Machine-learning estimates, not calculations

R-3m PdCoO2(01-12) on Fm-3m BaSe(100) by ML-estimated r2SCAN+rVV10 (remark: this method failed a lab check: work of separation) => ideal work of separation 0.77 J/m²
tetragonal PbTiO3(100) covered by tetragonal Ir3Si(101) by ML-estimated r2SCAN+rVV10 (remark: this method failed a lab check: work of separation) => ideal work of separation 1.79 J/m²
rhombohedral Pt2Te3(0001) covered by hexagonal NbN(10-10) by ML-estimated r2SCAN+rVV10 => ideal work of separation 0.4 J/m²
P63/mmc MnSb(10-10) on R-3c AlF3(11-20) by ML-estimated r2SCAN+rVV10 (remark: this method failed a lab check: work of separation) => ideal work of separation 0.43 J/m²